Learned estimates of DFT results for materials that may not exist.

Ca10P2N3F5 (P21/m) | ML-r²SCAN | r2SCAN band gap without spin-orbit coupling: 1.85 eV
orthorhombic YZnInTe3 (#63) | ML-r²SCAN | r2SCAN band gap without spin-orbit coupling: 1.17 eV
trigonal AgNaSeS (#156) | ML-r²SCAN | r2SCAN band gap without spin-orbit coupling: 0.33 eV
monoclinic Ba4InBiSb2O12 (#14) | ML-r²SCAN | r2SCAN band gap without spin-orbit coupling: 2.34 eV
triclinic C13H10ZnFNO5 (#2) | ML-r²SCAN | r2SCAN band gap without spin-orbit coupling: 3.43 eV
orthorhombic Cd2GeP4 (#62) | ML-r²SCAN | r2SCAN band gap without spin-orbit coupling: 0.86 eV
triclinic C10H10N4O2S2 (#2) | ML-r²SCAN | r2SCAN band gap without spin-orbit coupling: 3.06 eV
monoclinic Co3H2Nb2O8 (#15) | ML-r²SCAN | r2SCAN band gap without spin-orbit coupling: 1.70 eV
RbReO4 (I41/amd) | ML-r²SCAN | r2SCAN band gap without spin-orbit coupling: 4.80 eV
monoclinic B11H20AuClN2 (#15) | ML-r²SCAN | r2SCAN band gap without spin-orbit coupling: 3.10 eV
C10H8CaF4Sn6 (C2/c) | ML-r²SCAN | r2SCAN band gap without spin-orbit coupling: 1.77 eV
cubic MgGa2S4 (#227) | ML-r²SCAN | r2SCAN band gap without spin-orbit coupling: 2.13 eV
hexagonal Ca2Ag2AsP (#187) | ML-r²SCAN | r2SCAN band gap without spin-orbit coupling: 0.26 eV
monoclinic Ga2GeO4(OH)2 (#15) | ML-r²SCAN | r2SCAN band gap without spin-orbit coupling: 3.79 eV
monoclinic Ba2SbTe4Cl7 (#14) | ML-r²SCAN | r2SCAN band gap without spin-orbit coupling: 1.28 eV
orthorhombic YAgGeTe3 (#63) | ML-r²SCAN | r2SCAN band gap without spin-orbit coupling: 0.64 eV
cubic PrN (#225) | ML-r²SCAN (remark: 4f levels left out) | r2SCAN band gap without spin-orbit coupling: 0.14 eV
orthorhombic ordered Sn0.25Ge0.75S (#31) | ML-r²SCAN | r2SCAN band gap without spin-orbit coupling: 1.35 eV
monoclinic F14H20Br3ClN2 (#15) | ML-r²SCAN | r2SCAN band gap without spin-orbit coupling: 3.62 eV
monoclinic Na2NiRh2S6 (#12) | ML-r²SCAN | r2SCAN band gap without spin-orbit coupling: 0.68 eV
tetragonal FrMg2AlSe2S2 (#121) | ML-r²SCAN | r2SCAN band gap without spin-orbit coupling: 3.47 eV
rhombohedral ordered Hg0.8Zn0.2Br2 (#166) | ML-r²SCAN | r2SCAN band gap without spin-orbit coupling: 1.99 eV
orthorhombic DyAl2PBr6 (#68) | ML-r²SCAN (remark: 4f levels left out) | r2SCAN band gap without spin-orbit coupling: 2.99 eV
orthorhombic La2LiScTe5 (#36) | ML-r²SCAN | r2SCAN band gap without spin-orbit coupling: 0.68 eV